Neural-network predictions (not first-principles results).

ML-DFT-r2SCAN run on MgPa₃PdPt₂ (space group P6̄m2) finished: energy of the lowest plasmon mode = 13 eV
ML-r²SCAN shifted to the HSE06 gap run on Rb₃PbF₇ (space group Cm) finished: optical anisotropy Δn in the long-wavelength limit = 0.009
ML-r²SCAN+rVV10 run on niobium(110)/tantalum nitride (112̄0) (ε-TaN structure) (remark: this method failed a lab check) finished: interfacial work of adhesion (bounded above by 2γ of the metal) = 3.7 J m⁻²
ML-r²SCAN+rVV10 run on NiRu₃Sb₁₂ (space group P3̄m1) finished: mean atomic volume = 24 Å^3/atom